These calculated values have been blurred a little, so none is exact

Crystal; Symmetry; System; Theory; Remark; Result
fluorite-type nickel disilicide; -; vacancy-assisted diffusion of substitutional Zn on Ni sites; approximate DFT (r2SCAN); In r2SCAN the search met a form with two or more host atoms on other elements' sites, 3.2 eV under the path's top; energy barrier for three-dimensional migration 3.56 eV
4H-carborundum; -; Ti_Si–Sc_Si pair; approximate hybrid DFT (HSE06); -; binding energy of the complex (neutral defects, energy released on pairing) 0.56 eV
monoclinic hafnium(IV) oxide; -; Cu_i–La_Hf pair; approximate hybrid DFT (HSE06); -; binding energy of the complex ((La_Hf-Cu_i) (q = 0) formed from La_Hf (q = -1) + Cu_i (q = +1), energy released on pairing) 0.58 eV
diamond cubic Si; Fd-3m; Se on Si's site next to interstitial H; approximate hybrid DFT (HSE06); -; binding energy of the complex ((Se_Si-H_i) (q = +1) formed from Se_Si (q = 0) + H_i (q = +1), energy released on pairing) 1.8 eV
alpha-aluminum(III) oxide; R-3c; H_i–V_Al pair; approximate hybrid DFT (HSE06); v_Al can rearrange into a lower defect; binding energy of the complex (Fermi level in the middle of the gap, energy released on pairing) 2.55 eV
bixbyite yttrium sesquioxide; -; diffusion of interstitial Fe, q = +3, unpaired electrons: 5; approximate DFT (r2SCAN); -; energy barrier for three-dimensional migration 1.37 eV
wurtzite gallium mononitride; -; Ga_i–Fe_Ga pair; approximate hybrid DFT (HSE06); Fe_Ga–Ga_i(+1) has rearranged away from the named sites; binding energy of the complex (neutral defects, energy released on pairing) 3.5 eV
ZrSiO4; I41/amd; La on Zr's site next to Y on Zr's site; approximate hybrid DFT (HSE06); -; (-/2-) double acceptor level above the valence band 0.2 eV
cubic diamond (carbon); -; Be_C–B_C pair; approximate hybrid DFT (HSE06); -; (-/2-) double acceptor level above the valence band 3.43 eV
hexagonal La2O3; P-3m1; Al on La's site next to Si on La's site; approximate hybrid DFT (HSE06); -; (2+/+) double donor level above the valence band 1.14 eV
romarchite (tin(II) oxide); -; V_O–Y_Sn pair; approximate hybrid DFT (HSE06); Y_Sn–v_O(+3) has rearranged away from the named sites; binding energy of the complex ((Y_Sn-V_O) (q = +3) formed from Y_Sn (q = +1) + V_O (q = +2), energy released on pairing) -0.3 eV
ordered Hf0.5Zr0.5O2; Pc; Ti_Hf–Mg_Hf pair, ordered alloy phase; approximate hybrid DFT (HSE06); -; binding energy of the complex ((Mg_Hf-Ti_Hf) (q = -4) formed from Mg_Hf (q = -2) + Ti_Hf (q = -2), energy released on pairing) -0.54 eV
2H-aluminium nitride; -; H_i–V_N pair; approximate hybrid DFT (HSE06); -; binding energy of the complex ((V_N-H_i) (q = -1) formed from V_N (q = 0) + H_i (q = -1), energy released on pairing) 1.08 eV
zircon-type hafnium(IV) silicate; -; diffusion of interstitial In, q = +1; approximate hybrid DFT (HSE06); -; ΔE_m ([0 0 1] direction) 0.04 eV
low quartz (silicon(IV) oxide); -; Na_i–Sn_Si pair; approximate hybrid DFT (HSE06); the host may rearrange around Sn_Si–Na_i(-1); (0/-) acceptor level above the valence band 4.84 eV
rutile titanium(IV) oxide; -; diffusion of interstitial Sb, q = +5; approximate hybrid DFT (HSE06); r2SCAN's barrier changed by -0.58 eV from the smaller supercell to the larger, so it may not be converged in the cell's size; 2D migration barrier in the (0 0 1) plane 1.88 eV
zinc-blende ZnSe; -; diffusion of interstitial Ta, q = +2, unpaired electrons: 3; approximate DFT (r2SCAN); If the spin changes on the way, to 1 unpaired electrons, the barrier in r2SCAN could be as low as 1.30 eV; energy barrier for three-dimensional migration 0.89 eV
alpha-quartz germanium(IV) oxide; -; P_Ge–P_Ge pair; approximate hybrid DFT (HSE06); "the host may rearrange around P_Ge–P_Ge(0); the host may rearrange around P_Ge(-1)"; binding energy of the complex (Fermi level at the conduction band minimum, energy released on pairing) 0.99 eV
monoclinic ZrO2; P21/c; vacancy of O next to a vacancy of O; approximate hybrid DFT (HSE06); at or just beyond a band edge in HSE06; (2-/3-) triple acceptor level above the valence band 5.65 eV
h-BN; P63/mmc; B on N's site; approximate hybrid DFT (HSE06); -; (-/2-) double acceptor level above the valence band 4.38 eV
β-Ga2O3; C2/m; N on O's site next to Ti on Ga's site; approximate hybrid DFT (HSE06); N_O–Ti_Ga(+4) may not be converged; (4+/2+) transition level above the valence band 1.26 eV
ZnTe; F-43m; Cl on Te's site next to Cl on Te's site; approximate hybrid DFT (HSE06); "the host may rearrange around Cl_Te–Cl_Te(0); the host may rearrange around Cl_Te–Cl_Te(-2)"; (0/2-) transition level above the valence band 2.46 eV
zinc-blende gallium monophosphide; F-43m; H_i–V_P pair; approximate hybrid DFT (HSE06); "v_P–H_i(-2) can rearrange into a lower defect; v_P–H_i can rearrange into a lower defect; v_P can rearrange into a lower defect"; binding energy of the complex ((V_P-H_i) (q = -2) formed from V_P (q = -1) + H_i (q = -1), energy released on pairing) 1.41 eV
rock-salt titanium(IV) carbide; -; vacancy-assisted diffusion of substitutional Ge on Ti sites; approximate DFT (r2SCAN); "The search reached its limit of time before it had tried every likely hop, so a lower path is likelier than usual; The C atoms round a vacancy of Ti can bond to each other in many ways, of which a search meets only some"; energy barrier for three-dimensional migration 3.84 eV